Surrogate-model predictions

## tetragonal O$_2$Zr, $\mathrm{Pd_{i}}$ diffusion, neutral charge state
ML-DFT-HSE06 results
migration barrier: 1.32 eV

## TiO2 (space group P42/mnm), Co migration by the interstitial mechanism, rutile, charge +1
ML-estimated DFT-HSE06 results
migration barrier: 0.83 eV

## rhombohedral AlLaO$_3$, $\mathrm{Co_{i}}$ diffusion, 1+ charge state
estimated DFT-r2SCAN results
migration barrier: 2.23 eV

## rutile O$_2$Sn, $\mathrm{In_{i}}$ diffusion, 1+ charge state
ML-estimated DFT-r2SCAN results
migration barrier: 0.74 eV

## bixbyite O$_3$Sc$_2$, $\mathrm{F_{i}}$ diffusion, 1+ charge state
ML-estimated DFT-r2SCAN results
migration barrier: 2.16 eV

## zinc-blende BN, $\mathrm{Cd_{i}}$ diffusion, 2+ charge state
ML-estimated DFT-r2SCAN results
migration barrier: 1.46 eV

## polar orthorhombic HfO$_2$, $\mathrm{N_{i}}$ diffusion, 5+ charge state
estimated DFT-HSE06 results
migration barrier: 1.07 eV

## InP, $\mathrm{Ni_{i}}$ diffusion, neutral charge state
surrogate DFT-HSE06 results
migration barrier: 0.72 eV

## NTi, diffusion of the $\mathrm{Li_{N}}$-$\mathrm{V_{N}}$ complex
surrogate DFT-r2SCAN results
migration barrier: 3.15 eV

## zircon-type HfO$_4$Si, $\mathrm{Au_{i}}$ diffusion, 2+ charge state
ML-estimated DFT-HSE06 results
migration barrier: 0.56 eV

## ordered ferroelectric Hf$_{0.5}$Zr$_{0.5}$O$_2$, $\mathrm{Y_{i}}$ diffusion, 3+ charge state
ML-predicted DFT-r2SCAN results
migration barrier: 2.27 eV

## ordered zinc-blende In$_{0.5}$Ga$_{0.5}$As, $\mathrm{W_{i}}$ diffusion, 2+ charge state
ML-DFT-r2SCAN results
migration barrier: 0.98 eV

## MgO (space group Fm-3m), Sn migration by the interstitial mechanism, rock-salt, charge 0
ML-estimated DFT-HSE06 results
migration barrier: 0.67 eV

## zinc-blende AsB, $\mathrm{Ta_{i}}$ diffusion, neutral charge state
estimated DFT-r2SCAN results
migration barrier: 2.54 eV

## ZnSe (space group F-43m), W migration by the interstitial mechanism, zinc-blende, charge +2
ML-DFT-r2SCAN results
migration barrier: 1.09 eV

## α-quartz O$_2$Si, diffusion of the $\mathrm{Br_{O}}$-$\mathrm{V_{O}}$ complex, 3+ charge state
ML-predicted DFT-HSE06 results
migration barrier: 3.75 eV

## bixbyite O$_3$Y$_2$, $\mathrm{Ti_{i}}$ diffusion, 3+ charge state
ML-predicted DFT-r2SCAN results
migration barrier: 1.95 eV

## 3C-CSi, diffusion of the $\mathrm{S_{C}}$-$\mathrm{V_{C}}$ complex, neutral charge state
estimated DFT-r2SCAN results
migration barrier: 3.86 eV

## BeO (space group P63mc), As migration by the interstitial mechanism, wurtzite, charge +1
ML-predicted DFT-HSE06 results
migration barrier: 1.37 eV

## tetragonal O$_3$SrTi, $\mathrm{As_{i}}$ diffusion, 5+ charge state
ML-predicted DFT-r2SCAN results
migration barrier: 1.56 eV

## MoS2 (space group P63/mmc), H migration by the interstitial mechanism, bulk 2H, charge -1
ML-DFT-r2SCAN results
migration barrier: 0.7 eV

## GaAs (space group F-43m), W migration by the interstitial mechanism, zinc-blende, charge +2
ML-estimated DFT-HSE06 results
migration barrier: 1.42 eV

## rock-salt CTi, diffusion of the $\mathrm{Ni_{C}}$-$\mathrm{V_{C}}$ complex
ML-DFT-r2SCAN results
migration barrier: 4.47 eV

## GaP, interstitial vanadium diffusion, 1+ charge state
ML-estimated DFT-r2SCAN results
migration barrier: 1.02 eV